solid solution of fluorine in rhodium at a temperature of 900 K by ML-DFT-r2SCAN -> free energy of segregation to grain boundaries -1.33 eV
orthorhombic ScAgSrTe₂Se (Cmcm) by ML-DFT-HSE06 -> electronic permittivity 8.4
orthorhombic WMg₂O₅ (Pnma), (001) surface by ML-RPBE -> adsorption energy of CO by RPBE -0.14 eV
hexagonal Cr₂V (P6₂22), Cr/V site exchange, charge: 0 by ML-DFT-r2SCAN -> energy to exchange two nearby atoms 0.32 eV
tetragonal SnNi₂Lu₂ (P4/mbm), (001) surface by ML-DFT-r2SCAN -> work function 2.94 eV
rhombohedral Ca₄Ta₃ (R3̄), (011̄2) surface by ML-DFT-r2SCAN -> surface energy 0.68 J/m2
rhombohedral IrSrBaSi (R3m), (134̄1) surface by ML-DFT-PBEsol -> work function 2.66 eV
LuAl3In2Au15 (Pmm2), (001) surface by ML-DFT-r2SCAN -> work function 4.58 eV
orthorhombic PtSi (100)/orthorhombic RuAs₂ (010) by ML-r2SCAN+rVV10 with HSE06 band edges (remark: this method failed a lab check) -> electron barrier 0.06 eV
orthorhombic Al₂BiLaO₆ (Cmc2₁) by ML-evGW0 -> estimated band gap 5.21 eV
Pd in Al at 450 K by ML-DFT-r2SCAN -> free energy of segregation to grain boundaries -0.39 eV
orthorhombic KOH (Pnma), Ir atom occupying an O lattice site by ML-DFT-HSE06 (remark: further charges may be stable) -> transition level above valence band (0/-1) 4.24 eV